- Ti₂Co₂₁Al₆ (space group Fm3̄m): ML-r²SCAN states at the Fermi level 0.8 per eV per atom
- Ta₁₁Mn₈Zn₅Ru₂Au₄ (space group P4/mmm): ML-r²SCAN states at the Fermi level 0.32 per eV per atom
- Hg₅Bi₂ (space group P2₁): ML-r2SCAN+rVV10 states at the Fermi level 0.34 per eV per atom
- Pd₂PtAu (space group P4/mmm): ML-r²SCAN states at the Fermi level 1.0 per eV per atom
- RhPt₃In₂ (space group Pmc2₁): ML-r²SCAN states at the Fermi level 0.50 per eV per atom
- Si₃V₃Pt₂ (space group R32): ML-r²SCAN states at the Fermi level 0.48 per eV per atom
- Mg2CrFe (space group Cmcm): ML-r²SCAN states at the Fermi level 0.40 per eV per atom
- Ca₂Ir₃Ge (space group P6₃/mmc): ML-r²SCAN states at the Fermi level 0.7 per eV per atom
- Cr₂O₃Cl₄ (space group C2/m): ML-r2SCAN+rVV10 states at the Fermi level 0.31 per eV per atom
- VIr₁₅Si₄ (space group P4/mmm): ML-r²SCAN states at the Fermi level 0.46 per eV per atom
- Sr₃AgSn (space group P2₁/m): ML-r²SCAN states at the Fermi level 0.44 per eV per atom
- V₅Cr₅Ir₂ (space group Cmmm): ML-r²SCAN states at the Fermi level 0.52 per eV per atom